Approximate values from a learned model for real and hypothetical materials.

orthorhombic BiSn6Ga3Al2Te15 (No. 63) by ML-r²SCAN+rVV10 => predicted Eg 0.53 eV
BaNiF6 (11-20)/InGaSb2 (100) [zincblende (110)] interface by ML-r²SCAN+rVV10 (remark: this method failed a lab check) => work of interfacial separation 1.21 J m-2
a-Sc–Te–O–N (24.3 at.% Sc, 17.6 at.% Te, 31.4 at.% O and 26.8 at.% N) by ML-r²SCAN+rVV10 (remark: a learned potential made the glass) => Young's modulus 86 GPa
Na4WO5 (P4212) by ML-r²SCAN => modulus of elasticity in shear 37.2 GPa